# A fitted model's guesses for materials that may not exist (not simulated directly)

Within ML-r2SCAN+U and HSE06, the barium manganese beryllium hydride Ba2MnBeH8 (space group C2/c, monoclinic) is found to have a high-frequency dielectric constant of 4.10.
Within ML-r2SCAN+rVV10 with HSE06 band edges, I4/mmm Mn2Au(001) on P42/mnm ZnF2(100) (remark: this method failed a lab check) is found to have an electron injection barrier of 1.24 eV.
La0.5Bi0.5ScO3/SrZr0.75Hf0.25O3 on GdScO3(001) was studied in an ML model of a dielectric-dependent hybrid+SOC (remark: this method failed a lab check), where its valence band lineup (La0.5Bi0.5ScO3 measured from SrZr0.75Hf0.25O3) equals 1.30 eV.
Within ML-r2SCAN+rVV10, P-6m2 InSe(0001) on F-43m BP(110) (remark: this method failed a lab check) is found to have a work of separation W_sep of 0.24 J m⁻².
YRh (space group Pm-3m) was studied in ML-r²SCAN, where its K0 equals 119 GPa.
Within ML-r2SCAN with HSE06 band edges, Ga on Mg's site in MgIn2S4 (space group Fd-3m) (remark: further charges may be stable) is found to have a transition level ε(0/1+) measured from the VBM of 2.70 eV.
amorphous Y63Si27Al10 oxide was studied in an ML model of a learned potential, where its density (d) equals 4.32 g cm⁻³.
Within ML-r2SCAN+rVV10, Al2GeTe4 (space group R-3m, rhombohedral) (remark: without LO-TO splitting) is found to have a top zone-centre optical mode of 376 1/cm.
Within an ML model of the study of a defect (r2SCAN+rVV10, against HSE06's band edges), interstitial H in Mg3SbN (space group Pm-3m) (remark: further charges may be stable) is found to have an E_f(defect) at EF = (EV + EC)/2 for the most favorable chemical potentials of 1.49 eV.
Within ML-r²SCAN, the CaW/HfO2 interface (remark: a learned potential made the glass; this method failed a lab check) is found to have an EWF of 3.27 eV.
Pt_S in K3VO3S (space group P21/m, monoclinic) was studied in ML-r2SCAN with HSE06 band edges (remark: further charges may be stable), where its acceptor ionization energy (1−/0) equals 3.00 eV.
Zn2V2O7 (zinc pyrovanadate) (space group C2/m, monoclinic) was studied in ML-r2SCANh (remark: without LO-TO splitting), where its top zone-centre optical mode equals 975 1/cm.
Within ML-HSE06, the (11-1) surface of Ti4TaNbO13 (space group P2/m) (from the bulk band edges) is found to have an ionization potential of 8.35 eV.
Within ML-r²SCAN, LaRh2AsP (space group P4/nmm, tetragonal) is found to have a shear modulus of 65 GPa.
amorphous SiAlScOx (Si:Al:Sc = 37:32:31) was studied in ML-r²SCAN (remark: a learned potential made the glass), where its per-atom formation energy equals -3.21 eV/atom.
Within an ML model of the study of adsorption in HSE06 (starting from r2SCAN's structures), the (001) face of scandium gallium germanide Sc2GaGe (space group Amm2, orthorhombic) is found to have an E_ads(O) from HSE06 of -1.43 eV.
RuGa deposited on α-Ga2O3(0001) was studied in ML-r2SCAN with HSE06 band edges (remark: this method failed a lab check), where its electron injection barrier equals 1.14 eV.
Within ML-r2SCAN+rVV10, amorphous Te21W3S76 (remark: a learned potential made the glass) is found to have a modulus of elasticity of 13.0 GPa.
Within ML-r²SCAN, the cobalt nickel boride Co3NiB4 (space group Pm, monoclinic) is found to have an estimated VBM–CBM gap of 0.00 eV.
Within ML-r²SCAN, Va_N[0] in Ca5Ge2N6 (space group C2/m, monoclinic) (N-rich chemical potentials) is found to have a defect formation energy of 2.01 eV.
Within ML-HSE06, the rubidium barium actinium fluoride RbBa2AcF8 (space group I-4m2, tetragonal) is found to have an estimated VBM–CBM gap of 8.60 eV.
A neutral V vacancy in VAu3 (space group Pm-3m) (V-rich) was studied in ML-r²SCAN, where its defect formation energy equals 1.03 eV.
Sn and V on each other's sites in Y-V-Sn compound YV2Sn2 (space group I4/mmm, tetragonal) (charge: 0) was studied in ML-r²SCAN, where its defect formation energy E_form of a closely spaced antisite pair equals 2.37 eV.
Within ML-r2SCAN+rVV10, amorphous H50B50 oxynitride with 39% N (remark: a learned potential made the glass) is found to have an energy of formation ΔEf of -1.60 eV/atom.